1. GaTi2Zr2 (No. 127): ML-r2SCAN meta-GGA interband ε2 (5 eV) 7.9
2. Au3Pt2Pd2CuCa3 (No. 21): ML-r2SCAN meta-GGA magnetisation 0.02 T
3. Li2GaBO4 (I-4): ML-r2SCAN shifted to the HSE06 gap refractive index at 589 nm (across c) 1.7
4. ZnRh2Ba (No. 166): ML-r2SCAN meta-GGA Poisson ratio 0.34
5. PtNiLa (No. 129): ML-r2SCAN meta-GGA interband ε2 (0.75 eV) 33
6. Ga4Ir3NiCa2 (No. 115): ML-r2SCAN meta-GGA spin polarisation at Fermi level 2 %
7. InCo4O6 (No. 121): ML-r2SCAN meta-GGA resistivity times mean free path along best axis 125 ×10⁻¹⁶ Ω m²
8. TaIn4Te2Pt (No. 123): ML-r2SCAN meta-GGA absorption of a small sphere in water (400 to 700 nm) 12 μm²/μm³
9. NaLa2TeAuO8 (No. 150): ML-r2SCAN meta-GGA electron mass (in the ab plane) 4 m_e
10. Sn4Fe4Zr2AsC (No. 216): ML-r2SCAN meta-GGA wavelength (dip in reflectance) 502 nm
11. Al3Ni2La2 (No. 12): ML-r2SCAN meta-GGA colour CIELAB (L*) 79
12. Zn4SnC5 (No. 156): ML-r2SCAN+rVV10 Young's modulus 147 GPa
13. SrTiB2O6 (No. 148): ML-r2SCAN meta-GGA hole mass (in the ab plane) 1.7 m_e
14. CdAs2(110) on CdZnTe2(100) [zincblende (110)]: ML-r2SCAN+rVV10 shortest distance across 2.6 Å
15. Pt3Ni9Ti4Hf8 (No. 137): ML-r2SCAN meta-GGA interband ε2 (5 eV) 10
16. ZrMg2HfO6 (No. 62): ML-r2SCAN meta-GGA vibrational free energy (200 K) 60 meV/atom